Estimates from a network trained on simulations (not simulated directly).

formula  space group  system  method  remark  E_f(q = -1, EF = E_VBM) [eV]
AlSiO3  P-31m, #162  N on the O site (N_O), growth conditions most conducive to defect formation  ML-r²SCAN with HSE06 band edges  further charges may be stable  5.1